{"formula": "Y5Si6Ge9S20", "sg": "Pm", "xc": "ML-r2SCAN+rVV10", "Debye sound velocity vD [km/s]": 2.82}
{"formula": "Cu4MnSe4", "sg": "I-42m", "xc": "ML-r2SCAN", "remark": "probably metallic, and in good metals electrons carry most of the heat", "minimum lattice thermal conductivity κ_min [W/m·K]": 0.639}